| Formula | Space group | Case | Method | Remark | Result |
|---|---|---|---|---|---|
| Mg4NiIn3 | P4/mmm | - | ML-r2SCAN | - | estimated energy band gap 0.0 eV |
| CsYSc4Hf2N8 | P21/m | - | ML-r2SCAN | - | estimated energy band gap 0.7 eV |
| Cr2PbBrF6 | Cm, #8 | - | ML-r2SCAN | without LO-TO splitting | highest optical phonon frequency at Γ 533 1/cm |
| CaFeNpO5 | C2/c | - | ML-r2SCAN+U | - | hole mass 5 m_e |
| BAuMg3 | P3m1, #156 | - | ML-r2SCAN | - | estimated energy band gap 0.0 eV |
| Sc2H2Br3Cl | P3m1, #156 | - | ML-r2SCAN+rVV10 | - | me* 3 m_e |
| Hf4AuAl3 | Pmm2, #25 | - | ML-r2SCAN | - | ωp 3.9 eV |
| ZnSe | F-43m | interstitial Zn | ML-r2SCAN+rVV10 with HSE06 band edges | further charges may be stable | trap level Et − Ev (+/0) 2.0 eV |